Values estimated by a neural network for known or invented materials.

Calculations on a neutral In vacancy in Au3InGe2 [I4/mmm] with ML-DFT (r2SCAN) yield a change in net magnetic moment per vacancy of 0.004 μ_B.